Surrogate-model predictions

Calculations on Ge substituting for Ga as a nearest neighbour of an extra Be atom between lattice sites in hexagonal GaN with ML-predicted HSE06 yield a binding energy in the neutral charge state of 0 eV.